ML estimates for real and hypothetical materials.

At the ML-r2SCAN+rVV10 shifted to the HSE06 gap level, tetragonal LiKSe in P4/nmm shows a refractive index at a wavelength of 589 nm of 2.05.
According to ML-r2SCAN shifted to the HSE06 gap, Pr7NdMo8Br8O32 in P2 has a refractive index at a wavelength of 589 nm of 2.14.
At the ML-r2SCAN+rVV10 shifted to the HSE06 gap level, hexagonal cesium hafnium bromide in P6̄2c shows a refractive index at a wavelength of 589 nm of 1.92.
At the ML-r2SCAN+rVV10 shifted to the HSE06 gap level, Rb2BeSiTe4 in I-42m shows a refractive index at a wavelength of 589 nm of 2.72.
According to ML-r2SCAN shifted to the HSE06 gap, trigonal TiTaLuSiO₈ in P3̄1c has a refractive index at a wavelength of 589 nm of 2.10.
At the ML-r2SCAN+U shifted to the HSE06 gap level, tetragonal Ga₅Mg₃Tm₃Yb₂Ba₂O₂₀ in P4₁22 shows a refractive index at a wavelength of 589 nm of 1.82.
According to ML-r2SCAN shifted to the HSE06 gap, BaSi(VO4)2 in C2/m has a refractive index at a wavelength of 589 nm of 1.98.
According to ML-r2SCAN shifted to the HSE06 gap + spin-orbit coupling, Bi2CuTaO6 in P21/c has a refractive index at a wavelength of 589 nm of 2.68.
At the ML-r2SCAN shifted to the HSE06 gap level, AgGe2BiS6 in C2/c shows a refractive index at a wavelength of 589 nm of 3.19.
According to ML-r2SCAN+rVV10 shifted to the HSE06 gap, monoclinic C₄H₁₄F₄Zr₂Si in P2₁/c has a refractive index at a wavelength of 589 nm of 1.72.
At the ML-r2SCAN+rVV10 shifted to the HSE06 gap level, triclinic HfI₂ in P1̄ shows a refractive index at a wavelength of 589 nm of 2.85.
At the ML-r2SCAN shifted to the HSE06 gap level, hexagonal GdSmNaCsS₂O₂ in P6₃/mmc shows a refractive index at a wavelength of 589 nm of 2.13.
According to ML-r2SCAN+U shifted to the HSE06 gap, tetragonal HfMnNi₂O₆ in P4/mmm has a refractive index at a wavelength of 589 nm of 2.74.
At the ML-r2SCAN+rVV10 shifted to the HSE06 gap level, orthorhombic OH₄B₃H₈ in Cmcm shows a refractive index at a wavelength of 589 nm of 1.59.
At the ML-r2SCAN+rVV10 shifted to the HSE06 gap level, orthorhombic NaCaO₂H in Cmcm shows a refractive index at a wavelength of 589 nm of 1.66.
According to ML-r2SCAN shifted to the HSE06 gap, orthorhombic GaScMgS₄ in Pnma has a refractive index at a wavelength of 589 nm of 2.50.
At the ML-r2SCAN shifted to the HSE06 gap level, rhombohedral BeAcH₅ in R3̄c shows a refractive index at a wavelength of 589 nm of 2.36.
At the ML-r2SCAN+rVV10 shifted to the HSE06 gap level, Ge18F42N4O4 in P-1 shows a refractive index at a wavelength of 589 nm of 1.59.
According to ML-r2SCAN shifted to the HSE06 gap, Zn2RhSbO6 in P21/c has a refractive index at a wavelength of 589 nm of 2.37.
According to ML-r2SCAN+rVV10 shifted to the HSE06 gap, Pb2I3Cl3 in P-1 has a refractive index at a wavelength of 589 nm of 2.61.
At the ML-r2SCAN shifted to the HSE06 gap + spin-orbit coupling level, triclinic LiBi₃O₁₀P₂ in P1 shows a refractive index at a wavelength of 589 nm of 2.08.
According to ML-r2SCAN shifted to the HSE06 gap, AgCuF6 in P-1 has a refractive index at a wavelength of 589 nm of 2.90.
According to ML-r2SCAN+rVV10 shifted to the HSE06 gap, triclinic Bi₄Rb₃K₃Cl₁₈ in P1 has a refractive index at a wavelength of 589 nm of 1.93.
According to ML-r2SCAN+U shifted to the HSE06 gap, rhombohedral MnMoGa₂O₆ in R3 has a refractive index at a wavelength of 589 nm of 2.40.